A machine-learned model estimated all of the following values to approximate the stated functional; they are not calculations or measurements. Some random noise has been added.

What does estimated HSE06 give for the full dissociation energy (cost of separating the cluster into a vacancy and individual dopants, all neutral) of a vacant site bordered by two As and two C in substitutional positions in Ge? 3.5 eV.
Based on estimated HSE06, the total binding energy (fully separated minus clustered, neutral charge states throughout) for the Sb2ZnV complex in silicon is estimated at 5.3 eV.
If estimated HSE06 is used for a dopant-vacancy complex of composition TeBeV in silicon, the resulting total binding energy (neutral cluster relative to all its separate neutral parts, positive if bound) is about 4.86 eV.
In the case of one Hf atom in place of a host Si atom directly beside one Ni atom in place of a host Ge atom in SiGe, the binding energy (cost of moving the two defects far apart, all species neutral) from estimated HSE06 is 1.7 eV.
Here the neutral complex binding energy for the first-neighbour pair formed by F at an interstitial site and the Au_i defect in SiGe (F-43m) is given by estimated HSE06 as about 1.47 eV.
